Estimated by a model fitted to DFT

At the estimated HSE06 level, the Sn_Zr-Cr_i complex in monoclinic ZrO2 shows a binding energy associated with Sn_Zr(0) + Cr_i(+3) → Sn_Zr–Cr_i(+3) of 0.29 eV.
At the estimated HSE06 level, Nb substituting for Ge and Ti occupying one Ge site on neighbouring sites in quartz-type GeO2 (remark: shallow levels aren't counted) shows a location of ε(+1/0) above the valence band edge of 4.54 eV.
According to ML-predicted HSE06, a nearest-neighbor pair of a C_i interstitial and tin on the molybdenum site in 2H-MoS2 [P63/mmc] has a binding energy of the pair in charge state 0 of 2.05 eV.
According to surrogate HSE06, interstitially diffusing Mn, q = +3 in AlN (wurtzite) has a kinetic barrier to long-range diffusion of 2.04 eV.
At the ML-HSE06 level, an interstitial O atom as a nearest neighbour of substitutional C on the Te site in zinc-blende ZnTe (remark: shallow levels aren't counted) shows a thermodynamic +1/0 level above the valence band of 0.03 eV.
According to ML-predicted r2SCAN, vacancy-assisted Ga on Ta sites (with V_Ta) in TaC [Fm-3m] (rock-salt) has a migration barrier of 4.76 eV.
According to ML-predicted HSE06, the Ag_B-V_B complex in h-BN (remark: shallow levels aren't counted) has a +1/0 level below the conduction band minimum of 4.7 eV.
At the surrogate r2SCAN level, the Bi_Si–V_Si complex in TiSi2 [Fddd] (C54) shows a hopping barrier for long-range diffusion of 1.53 eV.
At the ML-estimated HSE06 level, a complex of an extra H atom between lattice sites and the As-on-Sn substitution at nearest-neighbour separation in tetragonal rutile SnO2 shows a binding energy with pair and constituents neutral of 1.33 eV.
At the ML-estimated HSE06 level, the C_Ga-Y_Ga pair in wurtzite GaN (remark: shallow levels aren't counted) shows a +2/+1 charge-state transition energy above the VBM of 0.35 eV.
At the ML-estimated HSE06 level, the Nb_Si-V_Si pair in α-quartz SiO2 (remark: shallow levels aren't counted) shows a transition level below conduction band (-1/-2) of 2.45 eV.
According to surrogate HSE06, an extra, interstitial C atom beside a Lu_In substitution in bixbyite In2O3 has a binding energy (positive if they attract) (Lu_In(0) + C_i(+4) → Lu_In–C_i(+4)) of 0.25 eV.
At the estimated r2SCAN level, K(Co) diffusing via V(Co) in fluorite-type CoSi2 shows a migration enthalpy of 2.88 eV.
According to ML-estimated HSE06, Si at a site normally held by Zr immediately neighbouring the La-on-Zr substitution in HfZrO4 [Pc] (an ordered alloy) (remark: shallow levels aren't counted) has a 0/-1 transition level relative to the CBM (downward) of 4.48 eV.
According to estimated HSE06, a nearest-neighbor pair of an extra, interstitial fluorine atom and an arsenic atom occupying a boron site in cubic BAs [F-43m] (remark: shallow levels aren't counted) has a 0/-1 ionization level above the VBM of 1.63 eV.
At the surrogate HSE06 level, substitutional Ca on the Ga sublattice paired with a vacancy on the P site in zinc-blende GaP [F-43m] (remark: shallow levels aren't counted) shows a E(0/-1) − E_VBM of 1.5 eV.